Learned estimates of DFT results for materials that may not exist (not simulated directly).

At the ML-HSE level, Zn on Ag's site in AgZn2InSe4 in I-42m (remark: further charges may be stable) shows a (+/0) charge transition level below the CBM of 0.00 eV.
According to ML-r2SCAN with HSE06 band edges, Al on Mg's site in MgCd7O8 in P3m1 (remark: further charges may be stable) has a (+/0) charge transition level below the CBM of 0.00 eV.